Estimated by a model fitted to DFT

According to ML-predicted HSE06, a nearest-neighbor pair of substitutional Se on the O sublattice and a Hf_In substitution in InGaZnO4 [P2/m] (an ordered alloy) has a binding energy at E_F = the valence band's top of -0.99 eV.

At the ML-HSE06 level, a nearest-neighbor pair of interstitial Cr and substitutional C on the O sublattice in ferroelectric orthorhombic HfO2 (remark: shallow levels aren't counted) shows a -1/-2 ionization level above the VBM of 4.44 eV.

At the estimated HSE06 level, N on S's site next to Ti on W's site in bulk 2H-WS2 shows a binding energy of the pair in charge state -3 of -1.1 eV.

According to ML-r2SCAN, interstitial P diffusion in SiC [F-43m] (3C, charge -1) has a hopping barrier for long-range diffusion of 1.59 eV.

At the ML-predicted HSE06 hybrid DFT level, substitutional Pt complexed with substitutional vanadium in Si (remark: shallow levels aren't counted) shows a (+/0) donor level below the conduction band of 0.75 eV.

According to ML-estimated r²SCAN, vanadium migration by the interstitial mechanism in CdTe [F-43m] (zinc-blende, charge +3) has a migration barrier of 0.98 eV.

According to ML-HSE06, a Be atom occupying an In site next to a Zn_In substitution in bixbyite In2O3 [Ia-3] (remark: shallow levels aren't counted) has a transition level above valence band (+2/+1) of 0.3 eV.

At the surrogate HSE06 level, substitutional indium on the zirconium sublattice next to an extra, interstitial fluorine atom in Hf0.5Zr0.5O2 in hafnia's polar orthorhombic form, with Hf and Zr in alternate (001) planes (remark: shallow levels aren't counted) shows a transition level above valence band (0/-2) of 1.51 eV.

According to ML-r2SCAN, Ag atom at an interstitial site in charge state 0 in quartz-type GeO2 has an activation energy for migration of 0.21 eV.

According to surrogate HSE06, the In_Ti substitutional defect with one Ga atom in place of a host Sr atom as its nearest neighbour in tetragonal SrTiO3 (remark: shallow levels aren't counted) has a ε(+1/0) − E_V of 0.4 eV.

According to surrogate HSE06, the Cl_O-P_O complex in wurtzite ZnO has a binding energy (positive if they attract) (Cl_O(+1) + P_O(+1) → Cl_O–P_O(+2)) of -0.28 eV.

At the surrogate HSE06 level, the Mn interstitial directly beside the C_i defect in wurtzite GaN (remark: shallow levels aren't counted) shows a CBM-referenced depth of ε(+3/+2) of 2.37 eV.